Machine-learning estimates, not calculations

{"compound": "cubic BaSe(100) deposited on monoclinic Ag2SiS3(001)", "method": "ML-r2SCAN+rVV10", "work of separation [J/m²]": 0.7}
{"compound": "Fm-3m GdSb(100) on Pm-3m LaZn(111)", "method": "ML-r2SCAN+rVV10", "work of separation [J/m²]": 1.9}
{"compound": "Re(0001) on top of scheelite-type PbWO4(101)", "method": "ML-r2SCAN+rVV10", "remark": "this method failed a lab check: a work of adhesion's change between two substrates", "work of separation [J/m²]": 0.8}
{"compound": "orthorhombic Ta3N5(001) deposited on monoclinic ScTaO4(110)", "method": "ML-r2SCAN+rVV10", "work of separation [J/m²]": 2.2}
{"compound": "tetragonal Cr5B3(001) deposited on cubic ScAs(100)", "method": "ML-r2SCAN+rVV10", "work of separation [J/m²]": 3.8}
{"compound": "tetragonal Ta5Si3(110) deposited on orthorhombic LiC(011)", "method": "ML-r2SCAN+rVV10", "remark": "this method failed a lab check: work of separation", "work of separation [J/m²]": 2.1}
{"compound": "cubic GaN(110) deposited on orthorhombic Sr2PdO3(001)", "method": "ML-r2SCAN+rVV10", "work of separation [J/m²]": 0.9}
{"compound": "trigonal Ti3O(0001) deposited on fluorite ThO2(111)", "method": "ML-r2SCAN+rVV10", "remark": "this method failed a lab check: work of separation", "work of separation [J/m²]": 2.1}
{"compound": "tetragonal XeIF7(001) deposited on triclinic HfZrO4(001) [baddeleyite (001)]", "method": "ML-r2SCAN+rVV10", "work of separation [J/m²]": 0.4}
{"compound": "hexagonal Ti2InN(10-10) deposited on cubic LaSn3(100)", "method": "ML-r2SCAN+rVV10", "work of separation [J/m²]": 1.5}
{"compound": "cubic BaZrO3(100) deposited on tetragonal SnO2(110)", "method": "ML-r2SCAN+rVV10", "work of separation [J/m²]": 1.6}
{"compound": "AuCu3-type TmIn3(110) deposited on L12 VRh3(110)", "method": "ML-r2SCAN+rVV10", "work of separation [J/m²]": 3.9}
{"compound": "tetragonal AlGaAs2(112) [zincblende (110)] deposited on orthorhombic SrSnO3(001)", "method": "ML-r2SCAN+rVV10", "work of separation [J/m²]": 1.7}
{"compound": "pyrite-type PtAs2(100) deposited on tetragonal PrOBr(001)", "method": "ML-r2SCAN+rVV10", "work of separation [J/m²]": 0.6}
{"compound": "Be(0001) on top of CrB-type NbB(111)", "method": "ML-r2SCAN+rVV10", "remark": "this method has passed no lab check, and failed one on pairs that react", "work of separation [J/m²]": 3.7}
{"compound": "orthorhombic SrSnO3(001) deposited on monoclinic Gd3BiO3(100)", "method": "ML-r2SCAN+rVV10", "work of separation [J/m²]": 2.1}
{"compound": "orthorhombic Nb2B3(010) deposited on rutile RuO2(110)", "method": "ML-r2SCAN+rVV10", "work of separation [J/m²]": 4.5}
{"compound": "cubic LaH2(110) deposited on rhombohedral Bi(0001)", "method": "ML-r2SCAN+rVV10", "work of separation [J/m²]": 1}
{"compound": "tetragonal Si3Ge(110) [diamond structure (100)] deposited on cubic IrP3(100)", "method": "ML-r2SCAN+rVV10", "work of separation [J/m²]": 2.2}
{"compound": "orthorhombic Cu3Ge(001) deposited on hexagonal Re(0001)", "method": "ML-r2SCAN+rVV10", "work of separation [J/m²]": 3.4}
{"compound": "P63/mmc Nb2AlC(0001) on Pbcn W2C(010)", "method": "ML-r2SCAN+rVV10", "work of separation [J/m²]": 5.5}
{"compound": "cubic PrN(100) deposited on cubic PbTiO3(100)", "method": "ML-r2SCAN+rVV10", "work of separation [J/m²]": 1.4}
{"compound": "hexagonal Re(0001) deposited on hexagonal Dy(0001)", "method": "ML-r2SCAN+rVV10", "work of separation [J/m²]": 3.9}
{"compound": "hexagonal NbN(10-10) deposited on rhombohedral RbHoO2(0001)", "method": "ML-r2SCAN+rVV10", "remark": "this method failed a lab check: work of separation", "work of separation [J/m²]": 0.6}